* melt-quenched amorphous B3Fe6Hf9P82: ML-DFT (r2SCAN) (remark: a learned potential made the glass) E_form -0.24 eV atom⁻¹
* YTiSb (space group P4/nmm, No. 129): ML-hybrid DFT (HSE06) estimated E_g 0.00 eV
* V3Cu2BiPdW5 (space group Fmm2, No. 42), (110) surface: ML-DFT (r2SCAN) specific surface energy 2.14 J m-2
* Zr3Al3C5(0001) (P6_3/mmc)/K2S(111) (Fm-3m): ML-r2SCAN+rVV10 (remark: this method failed a lab check) work of interfacial separation 0.53 J m-2
* AgMg2InTe4 (space group I-42m, No. 121): ML-HSE06 + SOC hole mass 0.75 mₑ
* LaCoB4 (space group Pbam, No. 55): ML-DFT (r2SCAN) incompressibility 178 GPa
* Be3HgBi2SO9 (space group C2/c, No. 15), temp. 300 K: ML-r2SCAN+rVV10 lattice thermal conductivity κ_l in the absence of isotopic disorder 2.03 W/(m K)
* ZnSiIn (space group I4mm, No. 107): ML-DFT (r2SCAN) formation energy 0.25 eV atom⁻¹
* melt-quenched amorphous SiO2-K2O-Y2O3-B2O3 (23.4 mol% K2O, 18.2 mol% Y2O3 and 4.4 mol% B2O3, balance SiO2): ML-r2SCAN+rVV10 (remark: a learned potential made the glass) Young's modulus (Y) 51.6 GPa
* Mg2Sn2As3P (space group C2), Al on Sn's site: ML-r2SCAN+rVV10 with HSE06 band edges (remark: further charges may be stable) acceptor level (0/-1) above E_v 0.02 eV
* MgBe2In6Ge3N12 (space group P-4, No. 81), (102) surface: ML-r2SCAN+rVV10 ionisation energy 5.24 eV
* TiB2(10-12) (P6/mmm) on GeS(100) (Pnma): ML-r2SCAN+rVV10 with HSE06 band edges (remark: this method failed a lab check) Schottky barrier Φ_n 0.52 eV